Estimated by a model fitted to DFT

{"compound": "CuPd(110)/Ti-terminated Mn5Si3-structured Ti5Si3(10−11)", "method": "estimated r2SCAN+rVV10", "remark": "this method has passed no lab check, and failed one on pairs that react", "ideal work of separation [J m-2]": 4.06}